CoSi(110) (P2$_1$3)/Ag$_2$SiS$_3$(001) (P2$_1$/c) interface
functional: ML-r²SCAN+rVV10 with HSE06 band edges
remark: this method failed a lab check
E$_c$ − E$_F$ at the interface: 1.2 eV

Pd(100) (Fm$\bar{3}$m)/ZnGa$_2$O$_4$(100) (Fd$\bar{3}$m) interface
functional: ML-r²SCAN+rVV10 with HSE06 band edges
remark: this method failed a lab check
E$_c$ − E$_F$ at the interface: 1.0 eV

Ti$_3$Se$_4$(10$\bar{1}$0) (P6$_3$/m)/LiF(100) (Fm$\bar{3}$m) interface
functional: ML-r²SCAN+rVV10 with HSE06 band edges
remark: this method failed a lab check
E$_c$ − E$_F$ at the interface: 4.4 eV

Ti$_3$InN(100) (Pm$\bar{3}$m)/SnS$_2$(0001) (P$\bar{3}$m1) interface
functional: ML-r²SCAN+rVV10 with HSE06 band edges
remark: this method failed a lab check
E$_c$ − E$_F$ at the interface: 0.7 eV

Pd(111) (Fm$\bar{3}$m)/HfPdSn(110) (F$\bar{4}$3m) interface
functional: ML-r²SCAN+rVV10 with HSE06 band edges
remark: this method failed a lab check
E$_c$ − E$_F$ at the interface: 0.2 eV

In(001) (I4/mmm)/KBr(110) (Fm$\bar{3}$m) interface
functional: ML-r²SCAN+rVV10 with HSE06 band edges
remark: this method failed a lab check
E$_c$ − E$_F$ at the interface: 2.3 eV

Co(10$\bar{1}$1) (P6$_3$/mmc)/Ca$_3$SnO(100) (Pm$\bar{3}$m) interface
functional: ML-r²SCAN+rVV10 with HSE06 band edges
remark: this method failed a lab check
E$_c$ − E$_F$ at the interface: 0.8 eV

Nb$_4$AlC$_3$(0001) (P6$_3$/mmc)/GaP(110) (F$\bar{4}$3m) interface
functional: ML-r²SCAN+rVV10 with HSE06 band edges
remark: this method failed a lab check
E$_c$ − E$_F$ at the interface: 1.0 eV

HfN(100) (Fm$\bar{3}$m)/InSe(0001) (P$\bar{6}$m2) interface
functional: ML-r²SCAN+rVV10 with HSE06 band edges
remark: this method failed a lab check
E$_c$ − E$_F$ at the interface: 0.3 eV

NbAs$_2$(001) (C2/m)/CaGeN$_2$(001) (I$\bar{4}$2d) interface
functional: ML-r²SCAN+rVV10 with HSE06 band edges
remark: this method failed a lab check
E$_c$ − E$_F$ at the interface: 2.0 eV

Pm-3n V3Sn(110) on Fd-3m ZnGa2O4(100)
functional: ML-r²SCAN+rVV10 with HSE06 band edges
remark: this method failed a lab check
E$_c$ − E$_F$ at the interface: 0.6 eV

Co$_2$Si(101) (Pnma)/ZrOS(100) (P2$_1$3) interface
functional: ML-r²SCAN+rVV10 with HSE06 band edges
remark: this method failed a lab check
E$_c$ − E$_F$ at the interface: 1.2 eV

Cr$_3$C(010) (Pnma)/Bi$_2$GeO$_5$(100) (Cmc2$_1$) interface
functional: ML-r²SCAN+rVV10 with HSE06 band edges
remark: this method failed a lab check
E$_c$ − E$_F$ at the interface: 0.9 eV

WC(10$\bar{1}$1) (P$\bar{6}$m2)/FeP$_2$(101) (Pnnm) interface
functional: ML-r²SCAN+rVV10 with HSE06 band edges
remark: this method failed a lab check
E$_c$ − E$_F$ at the interface: 0.7 eV

P-62m Pd2Si(0001) on I-42d CuGaSe2(110)
functional: ML-r²SCAN+rVV10 with HSE06 band edges
remark: this method failed a lab check
E$_c$ − E$_F$ at the interface: 0.6 eV

PrB$_6$(111) (Pm$\bar{3}$m)/HfZrO$_4$(102) (P2$_1$) [ferroelectric hafnia (210)] interface
functional: ML-r²SCAN+rVV10 with HSE06 band edges
remark: this method failed a lab check; 4f levels left out
E$_c$ − E$_F$ at the interface: 1.6 eV

P4/mmm MnIr(110) on P63cm YInO3(10-10)
functional: ML-r²SCAN+rVV10 with HSE06 band edges
remark: this method failed a lab check
E$_c$ − E$_F$ at the interface: 0.6 eV

ZrTe(11$\bar{2}$0) (P$\bar{6}$m2)/Ca$_4$Bi$_2$O(001) (I4/mmm) interface
functional: ML-r²SCAN+rVV10 with HSE06 band edges
remark: this method failed a lab check
E$_c$ − E$_F$ at the interface: 0.7 eV

HfN(100) (Fm$\bar{3}$m)/MnTe(0001) (P6$_3$/mmc) interface
functional: ML-r²SCAN+rVV10 with HSE06 band edges
remark: this method failed a lab check
E$_c$ − E$_F$ at the interface: 0.6 eV

Au(111) (Fm$\bar{3}$m)/SrCuAs(0001) (P6$_3$/mmc) interface
functional: ML-r²SCAN+rVV10 with HSE06 band edges
remark: this method failed a lab check
E$_c$ − E$_F$ at the interface: 0.8 eV

TaAs$_2$(20$\bar{1}$) (C2/m)/ZnO(10$\bar{1}$0) (P6$_3$mc) interface
functional: ML-r²SCAN+rVV10 with HSE06 band edges
remark: this method failed a lab check
E$_c$ − E$_F$ at the interface: 0.0 eV

Ir(100) (Fm$\bar{3}$m)/MgF$_2$(100) (P4$_2$/mnm) interface
functional: ML-r²SCAN+rVV10 with HSE06 band edges
remark: this method failed a lab check
E$_c$ − E$_F$ at the interface: 3.6 eV

P63/mmc NiSb(10-11) on I-42m Cu2ZnGeS4(001)
functional: ML-r²SCAN+rVV10 with HSE06 band edges
remark: this method failed a lab check
E$_c$ − E$_F$ at the interface: 0.6 eV

PaAs(100) (Fm$\bar{3}$m)/ScF$_3$(100) (Pm$\bar{3}$m) interface
functional: ML-r²SCAN+rVV10 with HSE06 band edges
remark: this method failed a lab check
E$_c$ − E$_F$ at the interface: 1.1 eV

Cu(111) (Fm$\bar{3}$m)/Ba$_3$GeO(010) (Pnma) interface
functional: ML-r²SCAN+rVV10 with HSE06 band edges
remark: this method failed a lab check
E$_c$ − E$_F$ at the interface: 0.7 eV

Pt$_3$Si(10$\bar{1}$) (C2/m)/ZrGeO$_4$(001) (I4$_1$/a) interface, lattice match 3
functional: ML-r²SCAN+rVV10 with HSE06 band edges
remark: this method failed a lab check
E$_c$ − E$_F$ at the interface: 1.7 eV

Y$_3$Ge$_4$(001) (Cmcm)/CdZnTe$_2$(100) (P$\bar{4}$m2) [zincblende (110)] interface
functional: ML-r²SCAN+rVV10 with HSE06 band edges
remark: this method failed a lab check
E$_c$ − E$_F$ at the interface: 0.6 eV

TbHg(100) (Pm$\bar{3}$m)/FeSi(100) (P2$_1$3) interface
functional: ML-r²SCAN+rVV10 with HSE06 band edges
remark: this method failed a lab check; 4f levels left out
E$_c$ − E$_F$ at the interface: 0.8 eV

IrO$_2$(110) (P4$_2$/mnm)/Cu$_2$MgSiSe$_4$(010) (Pmn2$_1$) interface
functional: ML-r²SCAN+rVV10 with HSE06 band edges
remark: this method failed a lab check
E$_c$ − E$_F$ at the interface: 1.5 eV

Ta(110) (Im$\bar{3}$m)/MgS(100) (Fm$\bar{3}$m) interface
functional: ML-r²SCAN+rVV10 with HSE06 band edges
remark: this method failed a lab check
E$_c$ − E$_F$ at the interface: 0.3 eV

Im-3m Ta(110) on R-3m Ca2AsI(10-14)
functional: ML-r²SCAN+rVV10 with HSE06 band edges
remark: this method failed a lab check
E$_c$ − E$_F$ at the interface: 0.3 eV

WB(001) (I4$_1$/amd)/Cu$_3$PSe$_4$(010) (Pmn2$_1$) interface
functional: ML-r²SCAN+rVV10 with HSE06 band edges
remark: this method failed a lab check
E$_c$ − E$_F$ at the interface: 0.5 eV